Formula & Symmetry & Theory & ωp,min [eV] \\
\hline
rhombohedral Rh5Ru3 & No. 148 & ML-r2SCAN & 6.07 \\
tetragonal B2GaIr5Mg2 & No. 127 & ML-r2SCAN & 3.70 \\
Sc16TeP4Pt4Se7 & I4mm & ML-r2SCAN & 1.22 \\
triclinic Ba12Ga5In & No. 1 & ML-r2SCAN & 0.66 \\
monoclinic CrNiSe4 & No. 12 & ML-r²SCAN+rVV10 & 2.15 \\
monoclinic CaPtZn11 & No. 12 & ML-r2SCAN & 4.93 \\
monoclinic Ba3PdSn3 & No. 12 & ML-r2SCAN & 1.14 \\
trigonal Al3Pt12V & No. 162 & ML-r2SCAN & 2.55 \\
Zr2RuPd & P4/mmm & ML-r2SCAN & 4.91 \\
tetragonal Ge5La2MoTiZn8 & No. 123 & ML-r2SCAN & 1.75 \\
hexagonal GaInIr2NbNiSi2 & No. 186 & ML-r2SCAN & 2.06 \\
tetragonal GaPdSi & No. 129 & ML-r2SCAN & 6.07 \\
orthorhombic Cu4La2Si4Y & No. 71 & ML-r2SCAN & 2.37 \\
tetragonal Ba5Sr4V4 & No. 87 & ML-r2SCAN & 1.01 \\
tetragonal BaGaPt2 & No. 123 & ML-r2SCAN & 3.01 \\
rhombohedral AgPdPt4Rh2 & No. 166 & ML-r2SCAN & 4.45 \\